Predictions of a model fitted to DFT for real and hypothetical materials

crystal  theory  result
P-3m1 SnS2 (0001) on a R-3c AlF3 (10-14) substrate, coincidence cell 2  ML-r2SCAN+rVV10 with HSE06 band edges  valence offset (film less substrate) 5.80 eV
Ti2Ga/ZnO (000-1)  ML-r²SCAN  interface energy -3.58 J/m²